Calculated results with some random noise added

We ran approximate HSE06 on a defect pair of beryllium on the aluminum site and gallium on the aluminum site in wurtzite aluminum nitride and found that its binding energy E_b (Be(Al)[0] + Ga(Al)[0] -> (Be(Al)–Ga(Al))[0], > 0 is attractive) is -0.06 eV.

When B on Si's site next to Pt on Si's site in diamond cubic Si (Fd-3m) is calculated with approximate HSE06, the acceptor level (0/-) above E_v is 0.88 eV.

We ran approximate r2SCAN on Pd migration by the interstitial mechanism in Ga2O3 (C2/m) (β-phase, charge +2) and found that its energy barrier for migration along [0 1 0] is 1.42 eV.

When a defect pair of phosphorus on the silicon site and a carbon-site vacancy in zinc-blende silicon carbide is calculated with approximate HSE06, the binding energy E_b (E_F = E_v + E_g/2, > 0 is attractive) is -0.33 eV.